Predictions of a model fitted to DFT for possibly hypothetical materials (not simulated directly)

Q: What does ML-r2SCAN on a learned potential's paths give for Ac_i diffusion in Ac2ZrN2S2 (space group No. 139) (ion charge: 2, path: the easiest)?
A: The diffusion barrier is 1.35 eV.